orthorhombic YGe(001) on top of tetragonal BaWO4(001); ML-r2SCAN+rVV10 (remark: this method failed a lab check); W_sep: 0.9 J m-2
non-crystalline Si0.46La0.31Al0.23O0.69N0.69; ML-r²SCAN (remark: a learned potential made the glass); DC dielectric constant: 15
film of crystalline MoTiN2 on Al2O3, interfacial oxygen 7 nm⁻²; ML-r²SCAN (remark: a learned potential made the glass); W_sep (unrelaxed): 3.3 J m-2
CrIrO4 (space group I4_1md); ML-r2SCAN+U; bulk modulus K: 251 GPa
AgIn(HPO4)2 (space group P2_1/c), substitutional Si impurity at the H site, under the most favorable growth conditions for the defect; ML-r2SCAN with HSE06 band edges (remark: further charges may be stable); defect formation energy at mid-gap: 4.0 eV
manganese metal (space group C2/m), dilute limit of Zn doping; ML-r2SCAN+rVV10; solution enthalpy referenced to the pure solute element: -0.2 eV
stannum indium sulfide (space group R3m), Sn–In antisite pair, charge: 0; ML-r2SCAN+rVV10; defect formation energy E_form of a closely spaced antisite pair: 0.1 eV
boron subarsenide (B6As), substitutional Si impurity at the As site; ML-r2SCAN with HSE06 band edges (remark: further charges may be stable); (-/0) charge transition level above the VBM: 0.6 eV
In3Ti2N5 (space group P1); ML-r²SCAN; bulk modulus K: 142 GPa
Cr2MnFeN (space group P4/mmm); ML-r²SCAN; intrinsic resistivity at 300 K: 30 uOhm cm
TiAlCu13NiRu3 (space group P4/mmm); ML-r²SCAN; plasma frequency: 3.6 eV
film of crystalline Ta3MoN4 on HfO2; ML-r²SCAN (remark: a learned potential made the glass; this method failed a lab check); EWF: 4.8 eV
a-Ga61Ge20As19; ML-r2SCAN+D3 (remark: a learned potential made the glass); formation energy per atom (ΔE_f): -0.3 eV/atom
BL ZnBiSe3; ML-r2SCAN+rVV10 (remark: this method failed a lab check); work of separation W_sep: 0.35 J m-2
monoclinic SrBi2O4(100)/cubic LiBr(110) heterointerface, lattice match 2; ML-r2SCAN+rVV10 with HSE06 band edges; VBO (SrBi2O4 relative to LiBr): 0.5 eV
non-crystalline Ta2O5-doped Al2O3 (6 mol% Ta2O5); ML-r²SCAN (remark: a learned potential made the glass); DC dielectric constant: 9